A fitted model's guesses for materials that may not exist (not calculations).

When AgH₂C₇SN₄O₄ (space group Aea2) is calculated with ML-r²SCAN, the optical dielectric constant calculated with r2SCAN is 3.7.

When ZnHgMg₂S₄ (space group Pmn2₁) is calculated with ML-r²SCAN, the high-frequency dielectric constant is 4.9.

We ran ML-r²SCAN on cesium sulphate (space group Pbcn) and found that its optical dielectric constant calculated with r2SCAN is 2.4.

When PdHo₂BaSe₅ (space group P4/mbm) is calculated with ML-r²SCAN, the high-frequency dielectric constant is 9.

We ran ML-r²SCAN on Pd₆K₈Se₁₃ (space group R3̄m) and found that its optical dielectric constant calculated with r2SCAN is 7.4.

When Li₃Cs₃B₂Se₆O₂₄ (space group Pnma) is calculated with ML-r²SCAN, the optical dielectric constant calculated with r2SCAN is 2.5.

We ran ML-HSE on monoclinic KGdW and found that its high-frequency dielectric constant is 3.9.

We ran ML-r²SCAN on ScCuBaS₃ (space group Cmcm) and found that its optical dielectric constant calculated with r2SCAN is 6.9.

When KHC₃O₂ (space group P2₁/c) is calculated with ML-r²SCAN, the high-frequency dielectric constant is 2.8.

We ran ML-HSE on Ag₂Co₃P₄O₁₄ (space group P1̄) and found that its high-frequency dielectric constant is 3.1.

We ran ML-r2SCAN and r2SCAN+rVV10 on AgAlSiTe4 (space group I-4) and found that its high-frequency dielectric constant is 8.

When InScO₃ (space group Ibca) is calculated with ML-r²SCAN, the optical dielectric constant calculated with r2SCAN is 4.2.